| crystal | space group | case | functional | remark | result |
|---|---|---|---|---|---|
| C$_{33}$H$_{24}$N$_{4}$ | No. 1 | - | ML-r2SCAN+rVV10 | - | hole effective mass 8.8 mₑ |
| Nb(110)/La$_{2}$SiO$_{5}$($\bar{1}$01) interface | - | - | ML-r2SCAN+rVV10 with HSE06 band edges | - | n-type SBH 1.94 eV |
| KLaGa$_{4}$S$_{8}$ | No. 70 | La$_{\mathrm{K}}$, in the growth that favours it most | ML-r2SCAN with HSE06 band edges | further charges may be stable | formation energy ΔE$_{f}$ with the Fermi level at the center of the bandgap 0.19 eV |
| Mg4ZnInCu4Pt2 | P4/mbm | - | ML-DFT-r2SCAN | - | ħω_p 6.15 eV |
| melt-quenched amorphous Ti$_{0.44}$Hf$_{0.4}$Ta$_{0.16}$O$_{2.08}$ | - | - | ML-r2SCAN+rVV10 | a learned potential made the glass | gravimetric density 6.93 g/cm³ |
| amorphous As25P21Te30Se24 | - | - | ML-r2SCAN+rVV10 | a learned potential made the glass | Young's modulus 18.9 GPa |
| InAsP (75% P)/In$_{0.25}$Ga$_{0.75}$As$_{0.8125}$Sb$_{0.1875}$ (substrate: InP(001)) | - | - | ML-HSE06 with spin–orbit coupling | this method failed a lab check | conduction band offset (In$_{0.25}$Ga$_{0.75}$As$_{0.8125}$Sb$_{0.1875}$ relative to InAs$_{0.25}$P$_{0.75}$) -0.07 eV |
| melt-quenched amorphous C$_{0.53}$H$_{0.47}$ (1.821 g/cc) | - | - | ML-r2SCAN+rVV10 | a learned potential made the glass | Young's modulus 118 GPa |
| Ru(10$\bar{1}$1)/SnSe$_{2}$ monolayer junction | - | - | ML-r2SCAN+rVV10 with HSE06 band edges | this method failed a lab check | n-type SBH 0.37 eV |
| C$_{12}$H$_{7}$N$_{3}$OS | No. 9 | Va$_{\mathrm{H}}$ | ML-DFT-HSE06 | further charges may be stable | donor level (0/+) above E$_{v}$ 0.77 eV |
| β-Al0.25In0.25Ga1.5O3/β-Al0.75Ga1.25O3 on β-Al0.5Ga1.5O3(010) | - | - | an ML model of a dielectric-dependent hybrid with spin–orbit coupling | this method failed a lab check | valence band offset (β-Al$_{0.25}$In$_{0.25}$Ga$_{1.5}$O$_{3}$ relative to β-Al$_{0.75}$Ga$_{1.25}$O$_{3}$) 0.02 eV |
| NaLiPr4Cl9O2 | P-1 | - | ML-r2SCAN+rVV10 | - | electron band mass 5.7 mₑ |